Rough figures, taken from calculations and perturbed at random

Formula, Symmetry, Case, Theory, Remark, Result
beta-gallium oxide, C2/m, complex formed by F on the O site and S on the O site, approximate HSE06, -, binding energy (positive if they attract) (F_O(+1) + S_O(+2) → F_O–S_O(+3)) -0.84 eV
3C-silicon carbide, -, complex formed by a C vacancy and a Si vacancy, approximate HSE06, v_Si can rearrange into a lower defect, binding energy (positive if they attract) (v_C(+1) + v_Si(-1) → v_C–v_Si(0)) 3.95 eV
alpha-alumina, R-3c, complex formed by Zn on the Al site and an O vacancy, approximate HSE06, -, binding energy (positive if they attract) (Zn_Al(-1) + v_O(+2) → Zn_Al–v_O(+1)) 1.24 eV
ferroelectric orthorhombic hafnium oxide, -, complex formed by Si on the Hf site and the O self-interstitial, approximate HSE06, -, binding energy (positive if they attract) (between neutral defects) 0.76 eV
wurtzite GaN, P63mc, F on N's site next to In on Ga's site, approximate HSE06, -, transition level above valence band (+2/0) 2.22 eV
low quartz (silica), -, complex formed by Hf on the Si site and Li at an interstitial site, approximate HSE06, -, binding energy (positive if they attract) (Hf_Si(0) + Li_i(+1) → Hf_Si–Li_i(+1)) 0.79 eV